Values estimated by a neural network (not calculations)

We ran ML-r2SCAN+U on Co3 Mn1 O16 Ti1 V3 (space group P-1, #2) and found that its average electron effective mass is 9 m_0.

We ran ML-HSE06+SOC on the Al0.8125In0.1875As/Al0.75In0.25P heterojunction grown on GaAs(110) (remark: this method failed a lab check) and found that its VBM of In0.1875Al0.8125As relative to In0.25Al0.75P is 0.5 eV.

When C20H14O2 (space group P-1, #2) is calculated with ML-r2SCAN+rVV10, the formation energy per atom is -0.1 eV/atom.

When Mg2 O7 P2 (space group C2/m, #12) is calculated with ML-r2SCAN, the average electron effective mass is 0.5 m_0.